crystal	method	energy per unit area to separate the interface into unrelaxed slabs [J/m²]
monolayer PdSe2 on TaC(100)	ML-r2SCAN+rVV10	1.49
monolayer PtTe2 on Hf(0001)	ML-r2SCAN+rVV10	2.05